Surrogate-model predictions

We ran ML-r2SCAN+rVV10 on WC-type ZrTe(10-11) on an orthorhombic Ge2ON2(110) substrate (remark: this method failed a lab check: work of separation) and found that its work of separation (WoS) is 2.69 J/m².
We ran ML-r2SCAN+rVV10 on orthorhombic Pd7Se4(110) on a γ′-Cu3Al(001) substrate and found that its work of separation (WoS) is 2.53 J/m².
When tetragonal CuAlSe2(101) on an orthorhombic ZnSb(010) substrate is calculated with ML-r2SCAN+rVV10, the work of separation (WoS) is 0.5 J/m².
When P63/mcm Hf5Si3(0001) on R-3m La2GeI2(0001) is calculated with ML-r2SCAN+rVV10 (remark: this method failed a lab check: work of separation), the work of separation (WoS) is 1.08 J/m².
When P63/mmc Re(0001) on I4/mmm TiAl3(001) is calculated with ML-r2SCAN+rVV10, the work of separation (WoS) is 4.61 J/m².
We ran ML-r2SCAN+rVV10 on tetragonal Co2B(101) on a cubic LuMg(100) substrate and found that its work of separation (WoS) is 3.71 J/m².
When a Pt(001)/α-MoB-structured WB(110) stack is calculated with ML-r2SCAN+rVV10 (remark: this method has passed no lab check, and failed one on pairs that react), the interfacial cleavage energy is 4.39 J/m².
We ran ML-r2SCAN+rVV10 on fcc Rh(100) on a tetragonal Ta2B(001) substrate and found that its work of separation (WoS) is 6.01 J/m².
When tetragonal V8N(110) on an orthorhombic Cu2SnTe3(010) substrate is calculated with ML-r2SCAN+rVV10, the work of separation (WoS) is 2.88 J/m².
When rhombohedral PdCoO2(01-15) on a wurtzite CuI(0001)B substrate is calculated with ML-r2SCAN+rVV10 (remark: this method failed a lab check: work of separation), the work of separation (WoS) is 0.96 J/m².
When C2/m NbAs2(20-1) on P43212 ZnP2(001) is calculated with ML-r2SCAN+rVV10 (remark: this method failed a lab check: work of separation), the work of separation (WoS) is 0.97 J/m².
We ran ML-r2SCAN+rVV10 on Fd-3m Ge(110) on P3121 BeF2(01-11) and found that its work of separation (WoS) is 0.6 J/m².
We ran ML-r2SCAN+rVV10 on rhombohedral SrCN2(01-12) on a columbite CaNb2O6(100) substrate and found that its work of separation (WoS) is 0.92 J/m².
When P-3m1 La2O3(0001) on I4/mmm K2MgH4(001) is calculated with ML-r2SCAN+rVV10, the work of separation (WoS) is 0.31 J/m².
When fcc Al(100) on a hexagonal LaSeF(10-12) substrate is calculated with ML-r2SCAN+rVV10 (remark: this method failed a lab check: work of separation), the work of separation (WoS) is 0.84 J/m².
When Fm-3m Al(100) on Pm-3m TiIr3(100) is calculated with ML-r2SCAN+rVV10, the work of separation (WoS) is 6.41 J/m².
When orthorhombic GeF2(100) on a tetragonal NdOBr(001) substrate is calculated with ML-r2SCAN+rVV10, the work of separation (WoS) is 0.2 J/m².
When P6/mmm TiB2(10-11) on Fd-3m LuIr2(110) is calculated with ML-r2SCAN+rVV10, the work of separation (WoS) is 4.34 J/m².
When Cu3Au(111) on La2SiO5(−101) (X1 oxyorthosilicate structure) is calculated with ML-r2SCAN+rVV10 (remark: this method failed a lab check: a work of adhesion's change between two substrates), the interfacial cleavage energy is 0.95 J/m².
When cubic AcH2(111) on a hexagonal Sm(0001) substrate is calculated with ML-r2SCAN+rVV10, the work of separation (WoS) is 1.55 J/m².
When hexagonal Al5C3N(0001) on a cubic Rb2Se(111) substrate is calculated with ML-r2SCAN+rVV10, the work of separation (WoS) is 0.25 J/m².
We ran ML-r2SCAN+rVV10 on Pm-3m FeRh(100) on P-3m1 CaZn2As2(0001) (remark: this method failed a lab check: work of separation) and found that its work of separation (WoS) is 2.2 J/m².
When monoclinic TaTe2(20-1) on a trigonal GeO2(01-11) substrate is calculated with ML-r2SCAN+rVV10 (remark: this method failed a lab check: work of separation), the work of separation (WoS) is 0.67 J/m².
When tetragonal Pd4Se(001) on a B2 YAg(100) substrate is calculated with ML-r2SCAN+rVV10, the work of separation (WoS) is 4.89 J/m².
When stannite Ag2ZnSnS4(001) on an anti-PbCl2-type Cs2S(100) substrate is calculated with ML-r2SCAN+rVV10, the work of separation (WoS) is 0.8 J/m².
We ran ML-r2SCAN+rVV10 on Pm-3m K3OI(100) on Pcca BiGaO3(001) and found that its work of separation (WoS) is 1.49 J/m².
When Fm-3m Co2FeAl(110) on Pm-3m MgPd(110) is calculated with ML-r2SCAN+rVV10, the work of separation (WoS) is 3.25 J/m².
We ran ML-r2SCAN+rVV10 on fluorite-type PtIn2(110) on a hexagonal Ti5Si3(10-10) substrate and found that its work of separation (WoS) is 3 J/m².
We ran ML-r2SCAN+rVV10 on trigonal Ta2C(0001) on a cubic SrPd2(110) substrate and found that its work of separation (WoS) is 3.57 J/m².
When tetragonal Ba2CaWO6(001) on an orthorhombic SrHfO3(101) substrate is calculated with ML-r2SCAN+rVV10, the work of separation (WoS) is 2.72 J/m².
We ran ML-r2SCAN+rVV10 on half-Heusler NbFeSb(110) on a tetragonal Tb2O2Te(103) substrate and found that its work of separation (WoS) is 1.35 J/m².
We ran ML-r2SCAN+rVV10 on Os(0001) on TiSi2(010) (C49 structure) (remark: this method has passed no lab check, and failed one on pairs that react) and found that its interfacial cleavage energy is 4.54 J/m².